We used a machine-learned model to estimate what the named method would give for every value below; these are not calculations or measurements. Some random noise has been added.

The defect-defect binding energy for Ru at a site normally held by Ga as a nearest neighbour of the Pd-on-Ga substitution in GaN (remark: all defects neutral), according to ML-predicted HSE06, is 1.38 eV.
The entry for vanadium occupying one Ge site in the first coordination shell of La at a site normally held by Si in SiGe, ordered as zinc blende (the real alloy is random) (remark: all defects neutral) records the ML-predicted HSE06 binding energy as 2.8 eV.
In ML-predicted HSE06, the pair dissociation energy (energy needed to split the neutral pair into isolated neutral defects) associated with a substitutional Be atom paired with Cl on a host lattice site at nearest-neighbour distance in germanium is about 1.9 eV.
System: an overlayer of Nb(110) on S-ended 211 MAX-type Ti2SC(0001) with an amount of S equivalent to 2/3 ML at the buried interface (remark: this method has passed no lab check, and failed one on pairs that react); functional: ML-predicted r2SCAN+rVV10; work of adhesion (energy per area to part the interface into relaxed surfaces, leaving the impurity where the energy is lower): about 0.49 J/m².
Estimated pairing energy (isolated neutral defects minus neutral pair, positive if bound) for a single Sb atom replacing As and a single As vacancy in adjacent positions in the AlAs lattice (ML-predicted HSE06): 0.40 eV.
If you need the interfacial segregation energy (energy at the preferred interface site, taking the semiconductor interior as zero) for a substitutional N atom at the interface of Sc on Si(001) (remark: an idealized interface), ML-predicted r2SCAN gives about -3.9 eV.
Within the ML-predicted HSE06 approximation, the binding energy for a complex of Nb at an interstitial site and an interstitial Zr atom at nearest-neighbour separation in bulk 2H-WS2 (remark: all defects neutral) takes the value 0.98 eV.
